Surrogate-model predictions

When TiAl(101) on RbF(100) is calculated with ML-predicted r2SCAN+rVV10 (remark: this method failed a lab check: work of separation), the separation work is 0.6 J m⁻². When tetragonal MoO$_{2}$(001) on Ni(110) is calculated with ML-predicted r2SCAN+rVV10, the separation work is 2.2 J m⁻². We ran ML-predicted r2SCAN+rVV10 on Co$_{2}$AlSi$_{2}$(11-20) on HfN(100) and found that its separation work is 2.5 J m⁻². When CaGeN$_{2}$(110) on Pr$_{2}$O$_{2}$S(0001) is calculated with ML-predicted r2SCAN+rVV10, the separation work is 1.4 J m⁻². We ran ML-predicted r2SCAN+rVV10 on Al(111) on Nb-ended Nb2AlC(0001) (211 MAX structure) (remark: this method has passed no lab check, and failed one on pairs that react) and found that its ideal work of separation (W$_{sep}$) is 4 J m⁻². We ran ML-predicted r2SCAN+rVV10 on Ta$_{3}$Al$_{2}$C(100) on Th(100) and found that its separation work is 3.5 J m⁻². We ran ML-predicted r2SCAN+rVV10 on cubic PbTiO$_{3}$(110) on PtP$_{2}$(100) and found that its separation work is 1.3 J m⁻². When Fm-3m Ag(111) on Fd-3m YIr2(100) is calculated with ML-predicted r2SCAN+rVV10, the separation work is 2.5 J m⁻². We ran ML-predicted r2SCAN+rVV10 on Pt$_{2}$Si(100) on Sc$_{2}$Te$_{3}$(001) (remark: this method failed a lab check: work of separation) and found that its separation work is 1.4 J m⁻². We ran ML-predicted r2SCAN+rVV10 on Pm-3m CuAu3(111) on I41/amd LuPO4(110) (remark: this method failed a lab check: work of separation) and found that its separation work is 0.7 J m⁻². We ran ML-predicted r2SCAN+rVV10 on CoSi(100) on HfH$_{2}$(112) and found that its separation work is 2.8 J m⁻². We ran ML-predicted r2SCAN+rVV10 on ZrRu(100) on Ag$_{2}$ZnSiS$_{4}$(010) (remark: this method failed a lab check: work of separation) and found that its separation work is 2.3 J m⁻². When Na$_{2}$Se(111) on Si$_{2}$N$_{2}$O(100) is calculated with ML-predicted r2SCAN+rVV10, the separation work is 0.9 J m⁻². We ran ML-predicted r2SCAN+rVV10 on Fd-3m ZnCr2O4(100) on Pca21 PtGeSe(010) and found that its separation work is 1.3 J m⁻². We ran ML-predicted r2SCAN+rVV10 on TiTc(111) on TmMg(100) and found that its separation work is 3.6 J m⁻². We ran ML-predicted r2SCAN+rVV10 on Y$_{2}$C(0001) on SrPd$_{5}$(0001) and found that its separation work is 3.9 J m⁻². We ran ML-predicted r2SCAN+rVV10 on P63/mmc Tc(10-11) on P63mc ZnO(11-20) (remark: this method failed a lab check: work of separation) and found that its separation work is 2.4 J m⁻². When ZrH$_{2}$(101) on ThSe$_{2}$(101) is calculated with ML-predicted r2SCAN+rVV10 (remark: this method failed a lab check: work of separation), the separation work is 0.8 J m⁻². We ran ML-predicted r2SCAN+rVV10 on Ce(111) on LiYF4(101) (scheelite structure) (remark: this method failed a lab check: a work of adhesion's change between two substrates) and found that its ideal work of separation (W$_{sep}$) is 0.7 J m⁻². When Zr$_{3}$AlN(001) on Pd$_{3}$Sn(110) is calculated with ML-predicted r2SCAN+rVV10, the separation work is 3.9 J m⁻². We ran ML-predicted r2SCAN+rVV10 on Pm-3m NbIr3(110) on Pnma YF3(010) (remark: this method failed a lab check: work of separation) and found that its separation work is 0.7 J m⁻². We ran ML-predicted r2SCAN+rVV10 on WTe$_{2}$(001) on Cu$_{2}$CdSnTe$_{4}$(101) (remark: this method failed a lab check: work of separation) and found that its separation work is 0.3 J m⁻². When NiSb$_{2}$(101) on Ti$_{2}$AlC(0001) is calculated with ML-predicted r2SCAN+rVV10, the separation work is 3.2 J m⁻². We ran ML-predicted r2SCAN+rVV10 on TcP$_{3}$(100) on Si$_{2}$N$_{2}$O(110) and found that its separation work is 1.5 J m⁻².